Estimates from a network trained on simulations for materials that may not exist (not calculations):

ML-r2SCAN+rVV10 run on SbSe2 (C2/m), (31-2) facet, from the bulk band edges finished: ionisation energy = 5.21 eV
ML-DFT (r2SCAN) run on CsZn2Ga2CuTe4S2 (P-1) finished: shear modulus G = 14.5 GPa
ML-r2SCAN with HSE06's shift run on amorphous Al70Y16Sn14 oxide (remark: a learned potential made the glass; this method failed a lab check) finished: predicted band gap energy by the Tauc method = 4.46 eV
ML-r2SCAN+rVV10 run on Lu2CCl2 (2L) (remark: this method failed a lab check) finished: work of adhesion (W_ad) = 0.236 J/m^2
ML-DFT (r2SCAN) run on Hf3ON (C2/m) finished: resistivity ρ at 300 K = 60 μΩ cm
ML-r2SCAN+rVV10 with HSE06 band edges run on ordered Mg0.5Zn0.5S (I-42d), fluorine incorporated on the sulfur sublattice (F(S)), in the growth that favours it most (remark: further charges may be stable) finished: defect formation energy at mid-gap = 1.21 eV
ML-r2SCAN+rVV10 run on Sn3Sb4 (R-3m) finished: predicted bandgap = 0.00 eV
ML-DFT (r2SCAN) run on LiLuMn3Si2O11 (P-1), neutral oxygen vacancy (V(O)), O-rich finished: formation energy = 3.14 eV
ML-r2SCAN+rVV10 run on Mn6As2S3 (Cmme), (010) facet finished: ionisation energy = 4.79 eV
ML-r2SCAN+rVV10 run on FeSnSi2N4F2 (Cm) finished: ΔH_f = -1.35 eV per atom
ML-hybrid DFT (HSE06) run on Al8SnZr7O28 (P1) finished: predicted bandgap = 5.66 eV
ML-DFT (r2SCAN) run on Mg4InCuPtAu4 (C2/m) finished: plasma frequency = 6.58 eV